Surrogate-model predictions

formula	symmetry	case	method	migration barrier [eV]
polar orthorhombic HfO2	-	silver interstitial migration, q = +2	ML-r²SCAN	1.83
zinc-blende InP	-	tungsten interstitial migration, q = +1	surrogate r²SCAN	1.07
diamond-cubic Si	-	chromium interstitial migration, q = -1	ML-estimated r²SCAN	0.83
tetragonal ZrO2	-	chromium interstitial migration, q = +2	estimated HSE06	2.24
rhombohedral LiTaO3	-	diffusion of oxygen-site arsenic via oxygen vacancies, q = +1	ML-estimated r²SCAN	2.41
wurtzite BeO	-	indium interstitial migration, q = +1	surrogate r²SCAN	1.09
fluorite-type CaF2	-	palladium interstitial migration, q = +1	surrogate r²SCAN	1.62
Sc2O3	Ia-3	Cd migration by the interstitial mechanism, bixbyite, charge 0	ML-estimated r²SCAN	0.89
zinc-blende CdTe	-	diffusion of cadmium-site germanium via cadmium vacancies, q = -2	ML-estimated HSE06	1.71
GaP	F-43m	Se migration by the vacancy mechanism, zinc-blende, on P's site, paired with a vacancy of P, charge +2	estimated r²SCAN	2.88
zinc-blende ZnSe	-	diffusion of zinc-site zirconium via zinc vacancies, q = 0	ML-estimated r²SCAN	1.61
SiC	F-43m	Ca migration by the vacancy mechanism, 3C, on C's site, paired with a vacancy of C, charge -4	ML-estimated r²SCAN	4.28
corundum Al2O3	-	molybdenum interstitial migration, q = 0	estimated r²SCAN	2.82
Y2O3	Ia-3	Au migration by the interstitial mechanism, bixbyite, charge +3	surrogate r²SCAN	1.64
diamond-cubic C	-	bromine interstitial migration, q = 0	estimated r²SCAN	5.01
wurtzite ZnO	-	diffusion of zinc-site iron via zinc vacancies, q = -1	ML-predicted HSE06	1.17
fcc Pt	-	diffusion of platinum-site fluorine via platinum vacancies	surrogate r²SCAN	0.63
TiO2	P42/mnm	F migration by the interstitial mechanism, rutile, charge +1	surrogate r²SCAN	1.51
fluorite-type CoSi2	-	diffusion of silicon-site aluminum via silicon vacancies	estimated r²SCAN	2.21
bixbyite In2O3	-	molybdenum interstitial migration, q = +4	surrogate r²SCAN	1.73
fluorite-type NiSi2	-	diffusion of silicon-site barium via silicon vacancies	ML-estimated r²SCAN	2.23
zinc-blende GaSb	-	nitrogen interstitial migration, q = -2	ML-predicted r²SCAN	1.08
zinc-blende ZnS	-	tin interstitial migration, q = +4	ML-estimated r²SCAN	1.88
YOF	R-3m	S migration by the interstitial mechanism, rhombohedral, charge 0	ML-predicted HSE06	1.08
Cu2O	Pn-3m	Ti migration by the interstitial mechanism, cuprite, charge +4	ML-r²SCAN	0.9
α-quartz GeO2	-	molybdenum interstitial migration, q = +1	ML-r²SCAN	0.91
AlAs	F-43m	Ga migration by the interstitial mechanism, zinc-blende, charge +3	ML-predicted r²SCAN	1.17
zinc-blende BN	-	ruthenium interstitial migration, q = +1	surrogate HSE06	1.84
garnet Y3Al5O12	-	diffusion of oxygen-site tellurium via oxygen vacancies, q = 0	ML-r²SCAN	3.86
ZnTe	F-43m	Si migration by the interstitial mechanism, zinc-blende, charge 0	estimated r²SCAN	0.55
β-Ga2O3	-	arsenic interstitial migration, q = +1	ML-estimated r²SCAN	0.55
zircon-type HfSiO4	-	cobalt interstitial migration, q = +2	ML-estimated r²SCAN	0.62